Properties predicted by machine learning for possibly hypothetical materials (not simulated directly):

IrGdO3 (space group Pnma) by ML-r²SCAN+U and HSE06 → electronic permittivity 6.49